Estimates, from a fitted model

For each compound: ML-estimated lattice parameter a [Å]; ML-estimated thermal conductivity [W/(m K)]; ML-estimated atomic volume Ω [Å^3]; ML-estimated highest zone-center phonon frequency [cm⁻¹]; ML-estimated enthalpy of formation [eV per atom]
CaBa<sub>2</sub>N<sub>2</sub> (I4/mcm): 5.347 1.32 23.8 490 -0.75
YSi13 (Fm-3c): 9.59 22.0 19.24 500 -0.06
Cd<sub>7</sub>K<sub>2</sub> (P-3m1): 8.40 25.2 27.0 140 -0.12
In<sub>2</sub>AuP<sub>3</sub> (Fd-3m): 7.96 2.88 22.0 360 -0.20
NdOs<sub>4</sub>Si<sub>12</sub> (No. 204): 7.87 8.3 14.90 480 -0.43
Ca5TePb3 (P63/mcm): 9.44 1.99 31.2 200 -0.81
Zr<sub>4</sub>HoP<sub>12</sub> (Im-3): 8.28 5.5 17.40 450 -0.99
OsHgBa<sub>2</sub>O<sub>6</sub> (Fm-3m): 8.22 1.52 14.93 740 -1.94
Co<sub>4</sub>Al<sub>3</sub>LaO<sub>12</sub> (R32): 6.66 5.8 9.17 760 -2.42
MnPS<sub>2.35</sub>Se<sub>0.65</sub> (R-3): 6.033 5.4 21.4 590 -0.66
NdMn<sub>0.9</sub>Co<sub>1.1</sub>Si<sub>2</sub> (I4/mmm): 4.053 13.6 15.98 410 -0.67
KB<sub>0.75</sub>Gd<sub>0.25</sub>Te<sub>4</sub> (P4/nbm): 9.86 0.78 32.6 550 -0.51
Yb<sub>2</sub>Si<sub>2</sub>Au<sub>3</sub> (R-3m): 4.942 18.8 19.08 330 -0.68
CrHf<sub>3</sub>Se<sub>6</sub> (P6<sub>3</sub>22): 6.36 1.67 22.2 240 -1.33
LuPd2 (Fd-3m): 7.85 22.8 17.64 240 -0.86
Sn<sub>2</sub>Sb<sub>2</sub>Te<sub>2</sub>Se<sub>3</sub> (R-3m): 4.231 0.55 29.0 190 -0.31